Estimated by a model fitted to DFT

Compound  Theory  Remark  Separation work [J m⁻²]
Fm-3m Rh2P(110) on R-3m Ba2PCl(10-14)  ML-estimated r²SCAN+rVV10  this method failed a lab check: work of separation  1.3
Ti2GaN (0001)/ZnO2H2 (001) interface  ML-estimated r²SCAN+rVV10  this method failed a lab check: work of separation  3